Machine-learning estimates, not calculations

Task: estimate the estimated HSE06 result for Re in place of one Hf atom beside an As_O substitution in monoclinic HfO2.
Answer: association energy for As_O(-1) + Re_Hf(+2) → As_O–Re_Hf(+1) 1.69 eV

Task: estimate the surrogate HSE06 result for Ag on Si's site next to H on Si's site in 4H-SiC (P63mc).
Answer: complex binding energy with E_F at mid-gap 1.1 eV

Q: What does ML-predicted HSE06 give for the Al_Zr-Se_O complex in monoclinic ZrO2?
A: The binding energy (positive if they attract) (Fermi level at mid-gap) is 1.18 eV.

Q: What does ML-predicted HSE06 give for Re on Al's site next to a vacancy of Al in alpha-Al2O3 (R-3c)?
A: The stabilization energy of the pair in Re_Al(+3) + v_Al(0) → Re_Al–v_Al(+3) is 2.05 eV.

Task: estimate the ML-estimated HSE06 result for Re on the Si sublattice paired with Sn substituting for Si at nearest-neighbour distance in α-quartz SiO2.
Answer: energy released by the reaction Re_Si(+1) + Sn_Si(0) → Re_Si–Sn_Si(+1) 0.17 eV

Q: What does ML-HSE06 give for Ag occupying one Al site adjacent to Mn substituting for Al in wurtzite AlN?
A: The charge-neutral pair binding energy is 1.19 eV.